C16H21N3 [Cc] | ML-r²SCAN+rVV10 shifted to the HSE06 gap | direct optical absorption onset E_onset at 1 μm⁻¹: 4.27 eV
(102) AgBiSe2 surface [Pnma], from the bulk band edges | ML-HSE06 hybrid DFT | conduction band minimum below the vacuum level: 4.27 eV
NbLaCa2O6 [Pc], Nb-site Cr (Cr_Nb) | ML-r²SCAN with HSE06 band edges (remark: further charges may be stable) | Ec − ε(0/-): 3.33 eV
RhIrNi [Cmcm] | ML-r2SCAN meta-GGA | imaginary part of the interband dielectric function at 0.75 eV: 132
BiTeF [P6_3mc] | ML-r²SCAN+rVV10 and r²SCAN | maximum squared thickness-shear coupling factor: 8.6 %
trigonal Ge2As2Te5(0001) covered by orthorhombic NbB(010), fit 2 | ML-r²SCAN+rVV10 | dipole potential step across the interface: -0.27 eV
AgInGeTe4 [I-4], neutral Ag vacancy, Ag-rich | ML-r2SCAN meta-GGA | formation energy before relaxation: 0.90 eV
La5Rb2Cs3Cl20 [I-4m2] | ML-r²SCAN+rVV10 | electron DOS effective mass: 19.6 mₑ
Si79V21 glass (mass density 2.224 g cm⁻³) | ML-r²SCAN+rVV10 (remark: a learned potential made the glass; the potential biases the coordination) | average CN: 5.0
MgCaLi8As2N2 [R-3m] | ML-r²SCAN+SOC | spin-splitting parameter α of the valence band: 0.0000 eV Å
AgAlSe2 (silver aluminum selenide) [I-42d], Al interstitial (Al_i), in the growth limit that most favours this defect | ML-r²SCAN with HSE06 band edges (remark: further charges may be stable) | defect formation energy at the valence band maximum (q = -1): 6.59 eV
PbZn2O4 [Imma] | ML-r2SCAN meta-GGA | phonon free energy at 1000 K: -261 meV per atom